# Neural-network predictions for materials that may not exist (not simulated directly)

| compound | space group | system | method | remark | midgap formation energy [eV] |
|---|---|---|---|---|---|
| TeSe5 | C2 | interstitial Na, under the most favorable growth conditions for the defect | ML-r2SCAN+rVV10 with HSE06 band edges | further charges may be stable | 1.19 |
| BeAs2 | P4_32_12 | Be monovacancy, under the most favorable growth conditions for the defect | ML-r2SCAN with HSE06 band edges | further charges may be stable | 1.72 |